{"compound": "amorphous Cu81Sr19 oxynitride with 50% N", "method": "ML-r2SCAN", "remark": "a learned potential made the glass", "static dielectric constant ε0": 14.4}